A fitted model's guesses for materials that may not exist:

ML-r2SCAN run on TiAl5 (P6_3mc, no. 186) finished: rms Fermi velocity = 4.1 ×10⁵ m/s
ML-r2SCAN run on RuPdZnSi (Pmmm, no. 47) finished: interband ε2 (2 eV) = 15
ML-r2SCAN run on YNi3Si2 (P6/mmm) finished: density = 6.5 g/cm³
ML-r2SCAN run on Rb3MoO3F3 (R3, no. 146) finished: largest longitudinal g = 156 mV m/N
ML-r2SCAN+U and HSE06 run on RaMnTi2O6 (P4_2mc, no. 105) finished: largest shear d = 33 pC/N
ML-r2SCAN+rVV10 shifted to the HSE06 gap run on Mn3S2Cl2 (C2/m, no. 12) finished: efficiency of an ideal solar cell 0.5 μm thick by direct absorption = 1 %
ML-r2SCAN run on In2Au2Se3S (P2_1/m, no. 11) finished: transverse sound speed = 1.2 km/s
ML-r2SCAN run on Ti4Ni3 (R-3, no. 148) finished: absorption of a small sphere in water (400 to 700 nm) = 12 μm²/μm³